Machine-learning estimates, not calculations

With ML-r2SCAN+rVV10, we obtain for Pd(001) on N-ended Ta2N(−12−11) (ε-Fe2N structure) (remark: this method has passed no lab check, and failed one on pairs that react) a work of separation (WoS) of 3.99 J/m^2.

Calculations on the Co2Si(101)/Th(100) interface with ML-r2SCAN+rVV10 yield a work of interfacial separation of 4 J/m^2.

With ML-r2SCAN+rVV10, we obtain for the NiSi(011)/YSi(001) interface a work of interfacial separation of 2.65 J/m^2.

Calculations on the PdCu3(100)/AlAs(100) interface with ML-r2SCAN+rVV10 (remark: this method failed a lab check: work of separation) yield a work of interfacial separation of 2.24 J/m^2.

Calculations on the MgPSe3(0001)/cubic GaN(111)A interface with ML-r2SCAN+rVV10 yield a work of interfacial separation of 1.2 J/m^2.

With ML-r2SCAN+rVV10, we obtain for P-62m Pd2Si(0001) on I4/mmm Sr2TiO4(110) (remark: this method failed a lab check: work of separation) a work of interfacial separation of 1.21 J/m^2.

With ML-r2SCAN+rVV10, we obtain for the Pa(101)/orthorhombic BaTiO3(100) interface (remark: this method failed a lab check: work of separation) a work of interfacial separation of 2.95 J/m^2.

With ML-r2SCAN+rVV10, we obtain for the SrIn2P2(0001)/InSe(0001) [P63/mmc] interface a work of interfacial separation of 0.71 J/m^2.